1. Ba₃Ge₄Bi in #14: ML-r²SCAN formation energy from the elements -0.68 eV atom⁻¹